# Machine-learning estimates for known or invented materials

[ML-r2SCAN] KNbO2 (R3m): average lattice thermal conductivity κL at room temperature without isotope scattering (Boltzmann transport equation, r2SCAN) = 30 W/m·K
[ML-r2SCAN] Cd-doped Ni at 550 K: grain-boundary segregation free energy ΔG_seg = -0.7 eV
[ML-r2SCAN+U] orthorhombic Ba4Mn2O7 (Cmce, orthorhombic), (0 2 1) facet: surface energy = 0.8 J m-2
[ML-r2SCAN+rVV10] monoclinic BaSrTiSe4 (P21/m, monoclinic) (remark: without LO-TO splitting): highest-frequency Γ mode without LO–TO splitting = 372 1/cm
[ML-r2SCAN] monoclinic EuBa2Ga2 (C2/m, monoclinic), (0 0 1) facet: work function φ = 2.3 eV
[ML-r2SCAN+rVV10] orthorhombic Li2ZnI3Br (Pmn21, orthorhombic): estimated VBM–CBM gap = 3.8 eV
[ML-HSEsol] triclinic RbCe2TlW4Te16 (P1, triclinic): estimated VBM–CBM gap = 0.7 eV
[ML-r2SCAN] amorphous Si56H23N21 at 2.170 g/cm³ (remark: a learned potential made the glass): dielectric constant κ (static) = 11
[an ML model of a dielectric-dependent hybrid + SOC] BiGaO3–KNbO3 heterointerface (substrate: La0.5Bi0.5InO3(001)) (remark: this method failed a lab check): electron barrier from BiGaO3 into KNbO3 = -0.6 eV
[ML-r2SCAN+rVV10] P10H12Se2O2 (P-1): estimated VBM–CBM gap = 2.8 eV
[ML-r2SCAN+rVV10] monolayer ZrNCl on Sb(01-12): unrelaxed work of separation W_sep = 0.3 J m-2
[ML-r2SCAN+rVV10] bcc Na(110) on cubic CdTe(110) (remark: this method failed a lab check): work of separation = 0.9 J m-2
[ML-r2SCAN+rVV10] rhombohedral Sb (R-3m, rhombohedral), dilute Pt dopant: enthalpy of solution from the pure element = 0.1 eV
[ML-r2SCAN] triclinic Zn2(NbO4)(OH) (P-1, triclinic), Nb/Zn site exchange, charge: 0: energy cost of swapping two nearby atoms = 3.1 eV
[ML-r2SCAN with HSE06's shift] amorphous indium-germanium-selenium-sulfur (11 at.% In, 28 at.% Ge, 24 at.% Se and 37 at.% S) (remark: a learned potential made the glass; this method failed a lab check): estimated Tauc gap = 1.7 eV
[ML-r2SCAN] cubic CaZrSn (F-43m, cubic): formation energy from the elements = -0.3 eV per atom
[ML-RPBE] hexagonal Y6NiBi2 (P-62m, hexagonal), (10-10) facet: H adsorption energy (RPBE) = -1.0 eV
[ML-r2SCAN with HSE06 band edges] YB2/CdZnTe2(001) interface (remark: this method failed a lab check): ΦBn = 0.5 eV
[ML-r2SCAN+rVV10] Sb(BO3)(TeO3) (P-1): modulus of rigidity (G) = 35 GPa
[ML-r2SCAN+rVV10 with HSE06 band edges] rhombohedral Bi2Te3(0001) covered by NaCl-type NdS(100) (remark: this method failed a lab check; 4f levels left out): ΦBn = -1.0 eV
[ML-HSE06] monoclinic PbCd6Al8S20 (C2, monoclinic): estimated VBM–CBM gap = 2.1 eV
[ML-r2SCAN] amorphous La36.6Zr4.5Lu3.6O27.7N27.7 (remark: a learned potential made the glass): dielectric constant κ (static) = 28
[ML-r2SCAN+rVV10] amorphous gallium-germanium-phosphorus-selenium (11 at.% Ga, 42 at.% Ge, 29 at.% P and 18 at.% Se) (remark: a learned potential made the glass): density ρ = 4.5 g/cc
[ML-r2SCAN] tetragonal VNi14Zn (P4/mmm, tetragonal), (1 1 1) facet: surface energy = 2.3 J m-2
[ML-r2SCAN] BaRhPtSn2 (P4/nmm): bulk resistivity at room temperature = 34 micro-ohm cm
[ML-r2SCAN+rVV10] amorphous Al26.1Sc8.9Si5.9Hf1.3O39.9N17.9 (remark: a learned potential made the glass): density ρ = 3.5 g/cc
[ML-r2SCAN] orthorhombic Si2BP (Pmm2, orthorhombic): bulk resistivity at room temperature = 23 micro-ohm cm
[ML-r2SCAN with HSE06's shift] amorphous silver-germanium-antimony-selenium (26 at.% Ag, 20 at.% Ge, 22 at.% Sb and 32 at.% Se) (remark: a learned potential made the glass; this method failed a lab check): estimated Tauc gap = 0.4 eV
[ML-r2SCAN] Cs5K4Au (I4/mmm): Drude plasma frequency = 2.4 eV
[ML-r2SCAN+rVV10] amorphous Cu73Si27 oxynitride with 43% N (remark: a learned potential made the glass): formation energy relative to the pure elements = -1.1 eV per atom
[ML-r2SCAN+U] monoclinic Ba6Co3FeO12 (C2, monoclinic): electron band mass = 25 m_e
[ML-r2SCAN] triclinic Ho2O3 (P1, triclinic): direction-averaged coefficient of linear thermal expansion (CLTE) at room temperature = 7 ×10⁻⁶ K⁻¹